formula	symmetry	theory	remark	result
orthorhombic Sc6CoMg5	Cmmm, #65	ML-r2SCAN	-	bare plasma frequency ω_pl 2.76 eV
junction between NaNbO3 and KTa0.5Nb0.5O3 (substrate: La0.5Bi0.5ScO3(001))	-	an ML model of a dielectric-dependent hybrid+SOC	this method failed a lab check	band offset VBM(NaNbO3) − VBM(KTa0.5Nb0.5O3) 0.10 eV